Properties predicted by machine learning (not simulated directly)

We ran ML-DFT-r2SCAN on ZrCo4Sn [F-43m] and found that its mean ε2 over 800–2500 nm (interband only, no Drude term) is 41.8.